Learned estimates of DFT results for real and hypothetical materials:

ML-r2SCAN+rVV10 predicts that Si3PCl [#12] has a valence-band hole effective mass of 0.55 m_e. ML-r2SCAN0 gives Sr3In2Si2GeO12 [#230] a predicted band gap of 5.95 eV. ML-r2SCAN+rVV10 with HSE06 band edges predicts that a P2_1/c LaTaO4(001)/Pmc2_1 AlInN2(100) [wurtzite (11-20)] heterostructure has a VBM of the film relative to the substrate of -1.64 eV. ML-r2SCAN+D4 predicts that the (21-31) face of Ni-Cu compound Ni7Cu3 [#166] has a work function Φ of 4.91 eV. ML-r2SCAN+rVV10 gives monolayer SnO on Pt(110) an ideal work of separation (unrelaxed) of 2.98 J/m2. ML-HSE06 predicts that the lanthanum zirconium fluoride LaZr3F15 [#160] has a predicted band gap of 8.28 eV. ML-r2SCAN+rVV10 with HSE06 band edges gives CoSi2(111)/1L BiOCl (remark: this method failed a lab check) an electron Schottky barrier of 0.24 eV. ML-r²SCAN gives a-Al2O3 with a crystalline Zr3ScN4 metal gate, with 7 O/nm² at the interface (remark: a learned potential made the glass; this method failed a lab check) a Φm,eff of 4.94 eV.